Crystal	Space group	Functional	Interband imaginary permittivity ε″ at 2 eV
SrPt2InGe	P21/m	ML-DFT-r2SCAN	14